compound; space group; case; functional; remark; result
orthorhombic Hf3AlN(001)/trigonal aluminum phosphate (10-10) interface, coincidence cell 2; -; -; ML-r2SCAN+rVV10; this method failed a lab check; ideal work of separation (W_sep) 1.24 J/m^2
Sr3Pt2O7; Cmcm, No. 63; diffusion of interstitial O, path: the easiest; ML-r2SCAN on a learned potential's paths; -; E_mig 1.32 eV
a-(Al2O3)0.302(MgO)0.288(Ta2O5)0.137(SiO2)0.273; -; -; ML-r²SCAN; a learned potential made the glass; formation energy per atom (ΔEf) -3.02 eV per atom
FrPaO3; P-31m, No. 162; at 300 K; ML-r²SCAN; -; lattice thermal conductivity without isotope scattering 3.3 W/(m K)